Surrogate-model predictions

formula  functional  remark  result
P63/mmc V2AlC(0001) on Fm-3m K2S(111)  estimated r2SCAN+rVV10  this method failed a lab check: work of separation  interface separation energy 0.52 J/m²
orthorhombic PdSi(111)/rhombohedral PtTe(0001) interface  estimated r2SCAN+rVV10  -  interface separation energy 1.11 J/m²
cubic Ge(111)/cubic HgF2(111) interface  estimated r2SCAN+rVV10  -  interface separation energy 1.73 J/m²
cubic NbN(100)/monoclinic Ga2S3(010) interface  estimated r2SCAN+rVV10  this method failed a lab check: work of separation  interface separation energy 0.96 J/m²
Sr(001)/rock salt-type KCl(110) stack  estimated r2SCAN+rVV10  this method failed a lab check: a work of adhesion's change between two substrates  work of interfacial separation per unit area 0.36 J/m²
CuAu(101)/bismite-type Bi2O3(010) stack  estimated r2SCAN+rVV10  this method failed a lab check: a work of adhesion's change between two substrates  work of interfacial separation per unit area 0.71 J/m²
hexagonal ScB2(10-11)/rhombohedral Bi2Te3(0001) interface  estimated r2SCAN+rVV10  this method failed a lab check: work of separation  interface separation energy 0.91 J/m²
tetragonal Sn(100)/rhombohedral BaSiF6(11-20) interface  estimated r2SCAN+rVV10  this method failed a lab check: work of separation  interface separation energy 0.27 J/m²
cubic Au(111)/tetragonal ZnSnSb2(110) interface  estimated r2SCAN+rVV10  this method failed a lab check: work of separation  interface separation energy 1.45 J/m²
Nb(110)/anti-CdI2-type Nb2C(01−12) stack  estimated r2SCAN+rVV10  this method has passed no lab check, and failed one on pairs that react  work of interfacial separation per unit area 3.69 J/m²
Y(0001) on MgB-ended MgB2(10−14) (aluminium diboride structure)  estimated r2SCAN+rVV10  this method has passed no lab check, and failed one on pairs that react  work of interfacial separation per unit area 2.87 J/m²
Fd-3m Fe3O4(110) on R-3m Ba3Nb2O8(01-12)  estimated r2SCAN+rVV10  this method failed a lab check: work of separation  interface separation energy 1.27 J/m²